Learned estimates of DFT results (not simulated directly).

formula; space group; case; theory; remark; result
two-layer PNbSe4 slab; -; -; ML-r2SCAN+rVV10; this method failed a lab check; work of separation 0.291 J/m²
barium orthophosphate; P-1; -; ML-r²SCAN; -; shear modulus 27.6 GPa
largely disordered Os3Ca gate electrode on amorphous hafnium oxide; -; -; ML-r²SCAN; "a learned potential made the glass; this method failed a lab check"; effective work function 3.76 eV
NaAlP; Cmce; (010) facet; ML-r2SCAN+rVV10; -; ionization potential 2.45 eV
two-layer Ti2CSe2 slab; -; -; ML-r2SCAN+rVV10; this method failed a lab check; work of separation 0.371 J/m²
CuAl/AlGaN2(000-1) interface; -; -; ML-r²SCAN; -; interface energy 0.82 J/m²
Sc2HfPdAu2Zn3; Amm2; -; ML-r²SCAN; -; bulk modulus 121 GPa
CsNpNbO6; Imma; Np–Cs exchange defect, charge: 0; ML-r²SCAN; -; energy to exchange two nearby atoms 4.50 eV